Approximate values: calculated results with some random noise added.

Here the dopant energy on the Ga sublattice deep inside In0.5Ga0.5As, relative to the primary interface site for the Si-for-Ga or Si-for-In substitution at the heterointerface of In0.5Ga0.5As on (001)-oriented InP (1.43×10¹⁴ atoms/cm²) (remark: another sort of site lies lower) is given by approximate r2SCAN meta-GGA as 0.06 eV.
At the approximate r2SCAN meta-GGA level, the dopant energy on the N sublattice deep inside In0.25Ga0.75N, relative to the primary interface site for the In0.25Ga0.75N/GaN(0001) heterojunction with an interfacial P_N defect (2.85×10¹⁴ atoms/cm²) is 0.2 eV.
According to approximate r2SCAN meta-GGA, the energy difference ΔE for Ga-site substitution in the first GaN atomic layer, measured from the main interface site for the Sn-for-Al or Sn-for-Ga substitution at the heterointerface of AlN on (0001)-oriented GaN (2.85×10¹⁴ atoms/cm²) equals 0.2 eV.
The approximate r2SCAN meta-GGA result for the energy difference ΔE for N-site substitution in the first In0.25Ga0.75N atomic layer, measured from the main interface site of the In0.25Ga0.75N/GaN(0001) heterojunction with an interfacial Bi_N defect (2.85×10¹⁴ atoms/cm²) is about -0.05 eV.
Going by approximate HSE06 hybrid DFT, the ΔE vs. main interface site (Si site, Si interior) for substitutional Se on Ge or Si sites at the Si0.5Ge0.5/Si(111) interface (1.95×10¹⁴ atoms/cm²) (remark: the alloy is an ordered stand-in) should be about 0.1 eV.
When GaAs on Ge(110) with B incorporated on Ge sites at the interface (1.46×10¹⁴ atoms/cm²) is treated with approximate r2SCAN meta-GGA, the ΔE vs. main interface site (Ge site, Ge interior) is about 0.00 eV.
The approximate HSE06 hybrid DFT value of the dopant energy on the Ge sublattice deep inside Si0.5Ge0.5, relative to the primary interface site for substitutional N on Ge or Si sites at the Si0.5Ge0.5/Si(110) interface (1.19×10¹⁴ atoms/cm²) (remark: another sort of site lies lower; the alloy is an ordered stand-in) is -0.03 eV.
Entry for GaAs on Ge(110) with Sb incorporated on Ge sites at the interface (1.46×10¹⁴ atoms/cm²): approximate HSE06 hybrid DFT energy change on moving the impurity from the main interface site to a substitutional site in the second atomic layer of Ge = 0.09 eV.
